| crystal | method | E$_v$(film) - E$_v$(substrate) [eV] |
|---|---|---|
| cubic Si(111) with a monoclinic MgWO$_4$(010) overlayer | ML-r2SCAN+rVV10 with HSE06 band edges | -3.83 |